ML-r2SCAN+rVV10 gives an Ir(110) contact to 1L-WSSe (Se side down) a unrelaxed work of separation of 1.52 J/m². ML-r2SCAN+rVV10 predicts that AgBr6Cs2Y (P1) (remark: without LO-TO splitting) has a highest zone-center phonon of 207 cm-1.